Values estimated by a neural network for real and hypothetical materials:

Compound  Symmetry  Theory  Estimated band gap [eV]
hexagonal Ca₃Ga₂La₅Ru  P6₃/mmc  ML-r2SCAN  0.00